La0.5Y0.5ScO3–K0.5Ag0.5NbO3 heterointerface grown on NaNbO3(001)
functional: an ML model of a dielectric-dependent hybrid with spin–orbit coupling
remark: this method failed a lab check
valence band offset of La0.5Y0.5ScO3 with respect to K0.5Ag0.5NbO3: -0.5 eV

Ca0.5Pb0.5HfO3–SrZr0.75Hf0.25O3 heterointerface grown on PbSnO3(001)
functional: an ML model of a dielectric-dependent hybrid with spin–orbit coupling
remark: this method failed a lab check
valence band offset of Ca0.5Pb0.5HfO3 with respect to SrZr0.75Hf0.25O3: 1.5 eV

potassium tantalate–K0.5Ag0.5Ta0.25Nb0.75O3 heterointerface grown on AgNbO3(001)
functional: an ML model of a dielectric-dependent hybrid with spin–orbit coupling
remark: this method failed a lab check
valence band offset of KTaO3 with respect to K0.5Ag0.5Ta0.25Nb0.75O3: -0.5 eV

barium titanate–lead titanate heterointerface grown on SrZr0.5Hf0.5O3(001)
functional: an ML model of a dielectric-dependent hybrid with spin–orbit coupling
remark: this method failed a lab check
valence band offset of BaTiO3 with respect to PbTiO3: -0.7 eV

β-Al1.25In0.25Ga0.5O3–β-Al0.75Ga1.25O3 heterointerface grown on β-AlIn0.25Ga0.75O3(−201)
functional: an ML model of a dielectric-dependent hybrid with spin–orbit coupling
remark: this method failed a lab check
valence band offset of β-Al1.25In0.25Ga0.5O3 with respect to β-Al0.75Ga1.25O3: 0.0 eV

β-Al0.5In0.25Ga1.25O3/β-Al1.5Ga0.5O3 on β-Al1.25Ga0.75O3(010)
functional: an ML model of a dielectric-dependent hybrid with spin–orbit coupling
remark: this method failed a lab check
valence band offset of β-Al0.5In0.25Ga1.25O3 with respect to β-Al1.5Ga0.5O3: 0.3 eV

lanthanum indate–Ba0.5Ca0.5Zr0.25Hf0.75O3 heterointerface grown on K0.5Ag0.5NbO3(001)
functional: an ML model of a dielectric-dependent hybrid with spin–orbit coupling
remark: this method failed a lab check
valence band offset of LaInO3 with respect to Ba0.5Ca0.5Zr0.25Hf0.75O3: 0.7 eV

β-AlGaO3–β-Al1.5In0.5O3 heterointerface grown on β-Sc0.25In1.75O3(001)
functional: an ML model of a dielectric-dependent hybrid with spin–orbit coupling
remark: this method failed a lab check
valence band offset of β-AlGaO3 with respect to β-Al1.5In0.5O3: 0.3 eV